Surrogate-model predictions for materials that may not exist.

Al2SeTe2 in Imm2, no. 44 | ML-r²SCAN | vibrational free energy (1000 K) -415 meV/atom
Zn2CaSeO6 in I4/mmm, no. 139 | ML-r2SCAN+U | vibrational free energy (1000 K) -219 meV/atom
LaScZnNiSb2O2 in C2/c, no. 15 | ML-r²SCAN | vibrational free energy (1000 K) -372 meV/atom
BiCu7Sc6O14 in R-3, no. 148 | ML-r2SCAN+rVV10 | vibrational free energy (1000 K) -259 meV/atom
LiFe5O8 in F-43m, no. 216 | ML-r²SCAN | vibrational free energy (1000 K) -190 meV/atom
ScO(OH) in P1 | ML-r²SCAN | vibrational free energy (1000 K) -83 meV/atom
B2CrGa in Fm-3m | ML-r²SCAN | vibrational free energy (1000 K) -183 meV/atom
SrBa4(PO4)3F in P6_3, no. 173 | ML-r²SCAN | vibrational free energy (1000 K) -242 meV/atom
Sr3SnMn2O9 in P6_3/mmc, no. 194 | ML-r²SCAN | vibrational free energy (1000 K) -237 meV/atom
Zn2Cd4Te3S3 in Cmce | ML-r2SCAN+rVV10 | vibrational free energy (1000 K) -463 meV/atom
TlGeBr3 in Pna2_1, no. 33 | ML-r2SCAN+rVV10 | vibrational free energy (1000 K) -608 meV/atom
Gd5V2O12 in C2, no. 5 | ML-r2SCAN+U | vibrational free energy (1000 K) -230 meV/atom
SrYMn6Fe6Ni5 in P1, no. 1 | ML-r²SCAN | vibrational free energy (1000 K) -368 meV/atom
Zr3Sc2Bi5Pd10 in Fm-3m, no. 225 | ML-r²SCAN | vibrational free energy (1000 K) -507 meV/atom
Al2Si2S5(SH)4 in Cc, no. 9 | ML-r2SCAN+rVV10 | vibrational free energy (1000 K) -201 meV/atom
Mg4Cd2Si3Sn3P12 in C2/c, no. 15 | ML-r²SCAN | vibrational free energy (1000 K) -311 meV/atom